{"formula": "BaSnP2", "sg": "C2/c", "xc": "ML-GW (G0W0 from r2SCAN)", "estimated bandgap energy [eV]": 1.95}
{"formula": "V3TeCl7 homobilayer", "xc": "ML-r2SCAN+rVV10", "remark": "this method failed a lab check", "ideal work of separation [J m-2]": 0.216}
{"formula": "BaRh2Bi", "sg": "R-3m", "xc": "ML-r2SCAN+rVV10", "shear modulus of elasticity [GPa]": 24.0}
{"formula": "amorphous In37Sb34Ga22Zn7 oxide", "xc": "ML-r2SCAN+rVV10", "remark": "a learned potential made the glass", "Young's modulus of elasticity [GPa]": 107}